Values estimated by a neural network for possibly hypothetical materials.

Crystal	Symmetry	Functional	Result
ScTiTe4 (10-1) surface	P2/m, monoclinic	ML-r2SCAN+rVV10	vacuum work function 5.4 eV
Sr2Ni3Al	R-3m	ML-r2SCAN, from the Fermi surface	mean free-carrier plasma frequency ω_pl 3.8 eV